Ba₂SeF₂ (space group I4/mmm), Se on the F site (SeF) / ML-DD-RSH-CAM (remark: further charges may be stable) / trap level Et − Ev (0/-): 1.62 eV
Al₄As₃P (space group P-43m), As self-interstitial (Asᵢ) / ML-HSE06 (remark: further charges may be stable) / trap level Et − Ev (0/-): 1.38 eV
C10H10N2S6Sn (space group C2/c), Sn vacancy / ML-r²SCAN+rVV10 with HSE06 band edges (remark: further charges may be stable) / trap level Et − Ev (0/-): 2.12 eV
benitoite-type BaSnSi₃O₉, Al dopant on a Sn site (AlSn) / ML-r²SCAN with HSE06 band edges (remark: further charges may be stable) / trap level Et − Ev (0/-): 1.82 eV
titanium(IV) oxide (space group C2/m), Ti vacancy defect (VTi) / ML-r²SCAN with HSE06 band edges (remark: further charges may be stable) / trap level Et − Ev (0/-): 1.88 eV
lanthanum sesquioxide (space group P-3m1), Sb dopant on an O site (SbO) / ML-r2SCAN (remark: further charges may be stable) / trap level Et − Ev (0/-): 2.84 eV
BaZn(BO3)F (space group P-6), Li on Zn's site / ML-HSE06 (remark: further charges may be stable) / trap level Et − Ev (0/-): 0.82 eV
KCuS (space group Pnma), N dopant on a S site (NS) / ML-r²SCAN+rVV10 with HSE06 band edges (remark: further charges may be stable) / trap level Et − Ev (0/-): 1.98 eV
NaSF₅ (space group Pnma), F vacancy defect (VF) / ML-r²SCAN with HSE06 band edges (remark: further charges may be stable) / trap level Et − Ev (0/-): 4.83 eV
LaAuS₂ (space group Pc), Mg dopant on a La site (MgLa) / ML-r²SCAN with HSE06 band edges (remark: further charges may be stable) / trap level Et − Ev (0/-): 0.23 eV
elemental phosphorus (space group Cmce), substitutional C atom (CP) / ML-HSE06 (remark: further charges may be stable) / trap level Et − Ev (0/-): 0.03 eV
Ag2BeGeS4 (space group I-4), Sb on Ge's site / ML-r²SCAN with HSE06 band edges (remark: further charges may be stable) / trap level Et − Ev (0/-): 1.73 eV